Properties predicted by machine learning (not first-principles results)

At the ML model of a dielectric-dependent hybrid + SOC level, the interface of LaxY1−xScO3 (x = 0.5) with PbTiO3, (001) orientation, at the in-plane lattice constant of SrTiO3 (remark: this method failed a lab check) shows a conduction band offset ΔE_c (positive if lower in La0.5Y0.5ScO3) of -2.91 eV. According to an ML model of a dielectric-dependent hybrid + SOC, the interface of β-(AlxGa1−x)2O3 (x = 0.75) with β-AlGaO3, (001) orientation, at the in-plane lattice constant of β-Al0.25Ga1.75O3 (remark: this method failed a lab check) has a conduction band offset ΔE_c (positive if lower in β-Al1.5Ga0.5O3) of -0.39 eV. At the ML model of a dielectric-dependent hybrid + SOC level, YScO3/K0.5Ag0.5NbO3 on K0.5Ag0.5NbO3(001) (remark: this method failed a lab check) shows a conduction band offset ΔE_c (positive if lower in YScO3) of -3.53 eV. According to an ML model of a dielectric-dependent hybrid + SOC, the interface of SrZrxHf1−xO3 (x = 0.25) with LaGaxSc1−xO3 (x = 0.25), (001) orientation, at the in-plane lattice constant of PrScO3 (remark: this method failed a lab check) has a conduction band offset ΔE_c (positive if lower in SrZr0.25Hf0.75O3) of 0.63 eV. According to an ML model of a dielectric-dependent hybrid + SOC, the interface of BaSnxTi1−xO3 (x = 0.25) with CaHfO3, (001) orientation, at the in-plane lattice constant of SrTiO3 (remark: this method failed a lab check) has a conduction band offset ΔE_c (positive if lower in BaSn0.25Ti0.75O3) of 2.87 eV. According to an ML model of a dielectric-dependent hybrid + SOC, the interface of β-Al0.25In0.25Ga1.5O3 with β-(AlxGa1−x)2O3 (x = 0.75), (010) orientation, at the in-plane lattice constant of β-Lu2O3 (remark: this method failed a lab check) has a conduction band offset ΔE_c (positive if lower in β-Al0.25In0.25Ga1.5O3) of 1.40 eV. At the ML model of a dielectric-dependent hybrid + SOC level, the interface of KxNa1−xSbO3 (x = 0.5) with AgTaO3, (001) orientation, at the in-plane lattice constant of LaGaO3 (remark: this method failed a lab check) shows a conduction band offset ΔE_c (positive if lower in K0.5Na0.5SbO3) of 2.04 eV. At the ML model of a dielectric-dependent hybrid + SOC level, Ca0.5Pb0.5Zr0.5Hf0.5O3/KTaO3 on BiScO3(001) (remark: this method failed a lab check) shows a conduction band offset ΔE_c (positive if lower in Ca0.5Pb0.5Zr0.5Hf0.5O3) of -1.81 eV. According to an ML model of a dielectric-dependent hybrid + SOC, the interface of PbHfxTi1−xO3 (x = 0.75) with Y0.5Bi0.5Sc0.25In0.75O3, (001) orientation, at the in-plane lattice constant of YScO3 (remark: this method failed a lab check) has a conduction band offset ΔE_c (positive if lower in PbHf0.75Ti0.25O3) of 1.12 eV. At the ML model of a dielectric-dependent hybrid + SOC level, the interface of β-(AlxGa1−x)2O3 (x = 0.75) with β-(AlxGa1−x)2O3 (x = 0.625), (−201) orientation, at the in-plane lattice constant of β-Ga2O3 (remark: this method failed a lab check) shows a conduction band offset ΔE_c (positive if lower in β-Al1.5Ga0.5O3) of -0.18 eV. At the ML model of a dielectric-dependent hybrid + SOC level, β-Al0.5In0.25Ga1.25O3/β-Al0.5Ga1.5O3 on β-Ga2O3(010) (remark: this method failed a lab check) shows a conduction band offset ΔE_c (positive if lower in β-Al0.5In0.25Ga1.25O3) of 0.25 eV. According to an ML model of a dielectric-dependent hybrid + SOC, the interface of β-Al0.75In0.5Ga0.75O3 with β-AlGaO3, (001) orientation, at the in-plane lattice constant of β-Al0.5Ga1.5O3 (remark: this method failed a lab check) has a conduction band offset ΔE_c (positive if lower in β-Al0.75In0.5Ga0.75O3) of 0.94 eV. At the ML model of a dielectric-dependent hybrid + SOC level, Sr0.5Pb0.5Zr0.25Hf0.75O3/Sr0.5Ca0.5HfO3 on Sr0.5Ca0.5HfO3(001) (remark: this method failed a lab check) shows a conduction band offset ΔE_c (positive if lower in Sr0.5Pb0.5Zr0.25Hf0.75O3) of 1.24 eV. At the ML model of a dielectric-dependent hybrid + SOC level, the interface of β-(AlxGa1−x)2O3 (x = 0.75) with β-(InxGa1−x)2O3 (x = 0.125), (010) orientation, at the in-plane lattice constant of β-In0.25Ga1.75O3 (remark: this method failed a lab check) shows a conduction band offset ΔE_c (positive if lower in β-Al1.5Ga0.5O3) of -1.58 eV. At the ML model of a dielectric-dependent hybrid + SOC level, the interface of β-Ga2O3 with β-(AlxGa1−x)2O3 (x = 0.125), (001) orientation, at the in-plane lattice constant of β-Al1.5In0.5O3 (remark: this method failed a lab check) shows a conduction band offset ΔE_c (positive if lower in β-Ga2O3) of 0.19 eV. At the ML model of a dielectric-dependent hybrid + SOC level, the interface of Ba0.5Pb0.5Zr0.5Ge0.5O3 with NaSbO3, (001) orientation, at the in-plane lattice constant of LSAT (remark: this method failed a lab check) shows a conduction band offset ΔE_c (positive if lower in Ba0.5Pb0.5Zr0.5Ge0.5O3) of -2.13 eV. According to an ML model of a dielectric-dependent hybrid + SOC, the interface of YScO3 with YScxIn1−xO3 (x = 0.75), (001) orientation, at the in-plane lattice constant of PbZr0.75Sn0.25O3 (remark: this method failed a lab check) has a conduction band offset ΔE_c (positive if lower in YScO3) of -0.04 eV. At the ML model of a dielectric-dependent hybrid + SOC level, BiAl0.25Sc0.75O3/BaTiO3 on Ba0.5Sr0.5Sn0.25Ti0.75O3(001) (remark: this method failed a lab check) shows a conduction band offset ΔE_c (positive if lower in BiAl0.25Sc0.75O3) of -0.83 eV. According to an ML model of a dielectric-dependent hybrid + SOC, the interface of PbSnxTi1−xO3 (x = 0.5) with YAlxLu1−xO3 (x = 0.5), (001) orientation, at the in-plane lattice constant of NaTa0.25Nb0.75O3 (remark: this method failed a lab check) has a conduction band offset ΔE_c (positive if lower in PbSn0.5Ti0.5O3) of 3.20 eV. At the ML model of a dielectric-dependent hybrid + SOC level, BaTiO3/LaGa0.5Sc0.5O3 on LaGa0.5Sc0.5O3(001) (remark: this method failed a lab check) shows a conduction band offset ΔE_c (positive if lower in BaTiO3) of 3.10 eV. According to an ML model of a dielectric-dependent hybrid + SOC, the interface of LaAlO3 with YxBi1−xScO3 (x = 0.5), (001) orientation, at the in-plane lattice constant of SrZr0.25Sn0.75O3 (remark: this method failed a lab check) has a conduction band offset ΔE_c (positive if lower in LaAlO3) of -0.31 eV. According to an ML model of a dielectric-dependent hybrid + SOC, the interface of NaxAg1−xTaO3 (x = 0.5) with LaxBi1−xScO3 (x = 0.5), (001) orientation, at the in-plane lattice constant of NdScO3 (remark: this method failed a lab check) has a conduction band offset ΔE_c (positive if lower in Na0.5Ag0.5TaO3) of 0.60 eV. At the ML model of a dielectric-dependent hybrid + SOC level, the interface of β-Al1.25In0.5Ga0.25O3 with β-(AlxGa1−x)2O3 (x = 0.625), (−201) orientation, at the in-plane lattice constant of β-Al0.75Ga1.25O3 (remark: this method failed a lab check) shows a conduction band offset ΔE_c (positive if lower in β-Al1.25In0.5Ga0.25O3) of 0.52 eV. According to an ML model of a dielectric-dependent hybrid + SOC, the interface of β-AlInxGa1−xO3 (x = 0.25) with β-(InxGa1−x)2O3 (x = 0.125), (010) orientation, at the in-plane lattice constant of β-In0.25Ga1.75O3 (remark: this method failed a lab check) has a conduction band offset ΔE_c (positive if lower in β-AlIn0.25Ga0.75O3) of -0.81 eV.